Estimated by a model fitted to DFT

surrogate HSE gives a pair made of a F interstitial defect and a C substitutional on O in C-type Y2O3 (remark: shallow levels aren't counted) a (3+/1+) CTL below the CBM of 2.69 eV.
ML-HSE predicts that a pair made of a Fe interstitial defect and a Lu substitutional on Hf in monoclinic HfO2 (remark: shallow levels aren't counted) has a (1-/2-) CTL below the CBM of 0.1 eV.
ML-HSE gives a pair made of a Fe interstitial defect and a Sn substitutional on Si in sinoite (Si2N2O) (remark: shallow levels aren't counted) a (1+/0) CTL below the CBM of 3.53 eV.
surrogate HSE predicts that Be on Ga's site next to interstitial Ni in wurtzite GaN (P63mc) (remark: shallow levels aren't counted) has a (0/1-) CTL below the CBM of 0.63 eV.
surrogate HSE gives a pair made of a Mn interstitial defect and a Zr substitutional on B in c-BN (remark: shallow levels aren't counted) a (1+/0) CTL below the CBM of 1.79 eV.